Approximate values: calculated results with some random noise added.

With the approximate DFT (r2SCAN) functional, the solute energy difference (germanium interior minus silicon interior) for the Ge/Si(111) heterostructure with an interfacial Ge or Si atom replaced by Sb (1.95×10¹⁴ per cm²) works out to 0.24 eV.
Using approximate DFT (r2SCAN), we find that the E(dopant in Al0.5Ga0.5As) − E(dopant in GaAs) for a substitutional Mn impurity (Al or Ga site) at the Al0.5Ga0.5As/GaAs(001) interface (1.56×10¹⁴ per cm²) is 0.1 eV.
Next is substitutional Se on Ge or Si sites at the Si0.5Ge0.5/Ge(001) interface (1.55×10¹⁴ per cm²) (remark: the alloy is an ordered stand-in), where approximate DFT (r2SCAN) puts the partition energy in Si0.5Ge0.5 relative to Ge at about -0.23 eV.
In the approximate DFT (r2SCAN) description of the Ge/Si0.25Ge0.75(001) heterojunction with an interfacial Ge or Si atom replaced by Zn (1.59×10¹⁴ per cm²) (remark: the alloy is an ordered stand-in), the partitioning energy (bulk Ge minus bulk Si0.25Ge0.75) is about -0.19 eV.
The value we adopt for the approximate hybrid DFT (HSE06) E(dopant in InAs) − E(dopant in GaSb) of the hydrogen interstitial at the interface between InAs and the GaSb(001) substrate (1.33×10¹⁴ per cm²) is 0.19 eV.
Property: partition energy in Si0.5Ge0.5 relative to Ge; system: substitutional P on Ge or Si sites at the Si0.5Ge0.5/Ge(001) interface (1.55×10¹⁴ per cm²) (remark: the alloy is an ordered stand-in); approximate hybrid DFT (HSE06) value: about -0.4 eV.
As for a substitutional P impurity (Ge or Si site) at the Si0.5Ge0.5-on-Si(110) interface (1.19×10¹⁴ per cm²) (remark: the alloy is an ordered stand-in), the partition energy in Si0.5Ge0.5 relative to Si with approximate hybrid DFT (HSE06) comes out at -0.12 eV.
With approximate DFT (r2SCAN), the E(dopant in In0.5Al0.5As) − E(dopant in InP) for a substitutional Si impurity (Al or In site) at the In0.5Al0.5As/InP(001) interface (1.43×10¹⁴ per cm²) is about 0.12 eV.
The approximate DFT (r2SCAN) prediction for the solute energy difference (germanium interior minus silicon interior) of the Ge/Si(001) heterojunction with Li incorporated interstitially at the interface (1.69×10¹⁴ per cm²) is about 0.1 eV.
Applied to a substitutional Pb impurity (Ge or Si site) at the Si0.5Ge0.5-on-Si(111) interface (1.95×10¹⁴ per cm²) (remark: the alloy is an ordered stand-in), approximate DFT (r2SCAN) gives the partition energy in Si0.5Ge0.5 relative to Si as about -0.03 eV.
Our approximate DFT (r2SCAN) estimate of the partitioning energy (bulk Si minus bulk Si0.75Ge0.25) for thallium occupying germanium or silicon sites at the interface of silicon grown on (001)-oriented Si0.75Ge0.25 (1.66×10¹⁴ per cm²) (remark: the alloy is an ordered stand-in) is 0.00 eV.
With the approximate DFT (r2SCAN) functional, the partition energy in Si0.75Ge0.25 relative to Si for a substitutional Ga impurity (Ge or Si site) at the Si0.75Ge0.25-on-Si(001) interface (1.69×10¹⁴ per cm²) (remark: the alloy is an ordered stand-in) works out to about -0.15 eV.
Question: For an interstitial F atom at the Si0.5Ge0.5-on-Ge(001) interface (1.55×10¹⁴ per cm²) (remark: the alloy is an ordered stand-in), what is the partition energy in Si0.5Ge0.5 relative to Ge in approximate DFT (r2SCAN)? Answer: about -0.21 eV.
Modelling the In0.5Al0.5As/In0.5Ga0.5As(001) heterostructure with an interfacial As atom replaced by P (1.44×10¹⁴ per cm²) with approximate hybrid DFT (HSE06), one finds that the E(dopant in In0.5Al0.5As) − E(dopant in In0.5Ga0.5As) is -0.11 eV.
If you need the E(dopant in In0.5Ga0.5P) − E(dopant in GaAs) for the fluorine interstitial at the interface between In0.5Ga0.5P and the GaAs(001) substrate (1.56×10¹⁴ per cm²), approximate hybrid DFT (HSE06) gives 0.03 eV.
